Rough figures, taken from calculations and perturbed at random

approximate HSE06 hybrid DFT gives N on O's site next to Sr on Hf's site in HfO2 (Pca21) an E_bind for neutral pair from neutral constituents (positive means attraction) of 2.89 eV.